Surrogate-model predictions

Compound	Symmetry	Case	Theory	Result
HfZrO4	Pc	oxygen interstitial beside beryllium at a zirconium site, an ordered alloy	estimated HSE06	association energy for Be_Zr(-2) + O_i(-2) → Be_Zr–O_i(-4) 0.1 eV
InGaZnO4	P2/m	Y on Ga's site next to interstitial O, an ordered alloy	ML-estimated HSE06	energy gain upon Y_Ga(0) + O_i(0) → Y_Ga–O_i(0) 0.29 eV
bulk hexagonal BN	-	I_N substitution next to a Cu interstitial	ML-HSE06	complex binding energy, I_N(+2) + Cu_i(+1) → I_N–Cu_i(+3) -1.36 eV
wurtzite BeO	-	nearest-neighbour pair of the Y_Be substitutional defect and the Li interstitial	surrogate HSE06	binding energy (attraction positive) for Y_Be(+1) + Li_i(+1) → Y_Be–Li_i(+2) -0.55 eV
wurtzite AlN	-	1NN complex of one Cd atom in place of a host Al atom with the Ge-on-Al substitution	estimated HSE06	E_B (neutral) 4.92 eV
monoclinic HfO2	-	Cd_Hf-Zr_Hf complex	ML-estimated HSE06	neutral complex dissociation energy 0.07 eV
litharge-type SnO	-	germanium on the tin site next to interstitial hydrogen	estimated HSE06	charge-conserving binding energy for Ge_Sn(0) + H_i(+1) → Ge_Sn–H_i(+1) 0.2 eV
monoclinic ZrO2	P21/c	substitutional Ba on the Zr site adjacent to the Cr_i defect	surrogate HSE06	E_B (neutral) 4.79 eV
bulk 2H-WS2	-	Mg on W's site next to Nb on W's site	estimated HSE06	neutral binding energy 0.37 eV
wurtzite GaN	-	In on Ga's site next to interstitial Mn	surrogate HSE06	charge-neutral pair binding energy 0.09 eV
4H-SiC	-	Y-on-Si substitution next to an extra Li atom between lattice sites	ML-HSE06	pair binding energy (Y_Si(-1) + Li_i(+1) → Y_Si–Li_i(0)) 1.06 eV
zircon, ZrSiO4	-	In_Si-Mg_Zr complex	ML-estimated HSE06	binding energy (positive if they attract) (In_Si(-1) + Mg_Zr(0) → In_Si–Mg_Zr(-1)) 0.73 eV
zinc-blende GaAs	-	Sn on Ga's site next to interstitial Cu	ML-estimated HSE06	defect-pair binding energy for Sn_Ga(+1) + Cu_i(-1) → Sn_Ga–Cu_i(0) 0.5 eV
α-Al2O3	-	scandium substituting for aluminum next to substitutional yttrium on the aluminum sublattice	ML-estimated HSE06	binding energy when E_F lies at the conduction band's bottom 0.82 eV
rutile SnO2	P42/mnm	In-on-Sn substitution next to Lu on the Sn sublattice	ML-estimated HSE06	binding energy (positive if they attract) (In_Sn(-1) + Lu_Sn(-1) → In_Sn–Lu_Sn(-2)) -0.39 eV
B1 MgO	-	missing O atom beside a Nb_Mg substitution	estimated HSE06	pair binding energy at total charge 0 0.81 eV